Rough figures, taken from calculations and perturbed at random

monoclinic HfO2, lanthanum substituting for hafnium paired with the oxygen vacancy; approximate HSE06 (remark: at or just beyond a band edge in HSE06); transition level for -2/-3 relative to the VBM 5.61 eV